Machine-learning estimates, not calculations

{"formula": "film of Ta2Ni(211) on RbLaS2(10-14)", "xc": "ML-predicted r2SCAN+rVV10", "remark": "this method failed a lab check: work of separation", "W_sep [J/m2]": 1.58}
{"formula": "film of Pd3S(110) on AuSn(0001)", "xc": "ML-predicted r2SCAN+rVV10", "W_sep [J/m2]": 2.43}
{"formula": "film of Ti2O(0001) on Cu(100)", "xc": "ML-predicted r2SCAN+rVV10", "W_sep [J/m2]": 4.23}
{"formula": "film of PrCd(100) on Au(111)", "xc": "ML-predicted r2SCAN+rVV10", "W_sep [J/m2]": 2.99}
{"formula": "film of ScPdSb(110) on hexagonal BN(0001)", "xc": "ML-predicted r2SCAN+rVV10", "W_sep [J/m2]": 0.38}
{"formula": "film of TlCl(100) on CaO(100)", "xc": "ML-predicted r2SCAN+rVV10", "W_sep [J/m2]": 0.28}
{"formula": "film of ZrRh3(111) on CdBr2(0001) [4H polytype]", "xc": "ML-predicted r2SCAN+rVV10", "remark": "this method failed a lab check: work of separation", "W_sep [J/m2]": 0.59}
{"formula": "Ca(001) on Mo2C(110) (ζ-Fe2N structure)", "xc": "ML-predicted r2SCAN+rVV10", "remark": "this method has passed no lab check, and failed one on pairs that react", "W_sep [J/m2]": 2.46}
{"formula": "P21/c NdS2(010) on P4/nmm BiOF(001)", "xc": "ML-predicted r2SCAN+rVV10", "W_sep [J/m2]": 0.66}
{"formula": "film of Fe3Si(110) on Ba3MgNb2O9(10-12)", "xc": "ML-predicted r2SCAN+rVV10", "remark": "this method failed a lab check: work of separation", "W_sep [J/m2]": 1.45}
{"formula": "Fm-3m HgPo(110) on Pm-3n Nb3Pt(110)", "xc": "ML-predicted r2SCAN+rVV10", "W_sep [J/m2]": 2.88}
{"formula": "film of ZrN(100) on PtS(001)", "xc": "ML-predicted r2SCAN+rVV10", "remark": "this method failed a lab check: work of separation", "W_sep [J/m2]": 1.94}